Neural-network predictions for real and hypothetical materials (not calculations).

Within ML-r2SCAN with HSE06 band edges, Ga₂AsSb (110) covered by Zr₅Ge₃ (remark: this method failed a lab check) is found to have a φBn of 0.06 eV.
Within ML-DFT-r2SCAN, Sc₆RuIr₅ in Cmmm is found to have an ωp of 4.45 eV.
Within ML-GW (G₀W₀@r2SCAN), HgZn₂SeS₂ in Cmc2₁ is found to have an estimated band-gap energy of 2.11 eV.
Within ML-r2SCAN+U, Na₂GeVO₅ in P4/nmm is found to have a shear modulus of 45.8 GPa.
Within ML-r2SCAN+rVV10, P63/mmc Al5C3N(0001) on P63/mmc Mg(0001) (remark: this method failed a lab check) is found to have a work per unit area to separate the interface into two free surfaces of 0.75 J/m².
the 1L-MoS₂/a-Si₀.₈Mg₀.₂O₁.₈ interface was studied in ML-r2SCAN with hybrid band edges (remark: a learned potential made the glass; this method failed a lab check), where its electron tunneling barrier equals 2.91 eV.
Within ML-r2SCAN+U, Rb₂Co₃F₈ in C2/m is found to have a CBM effective mass of 19.0 m₀.
Sn at infinite dilution in Nb in Im3̄m was studied in ML-DFT-r2SCAN, where its dissolution energy from the elemental solute equals -0.80 eV.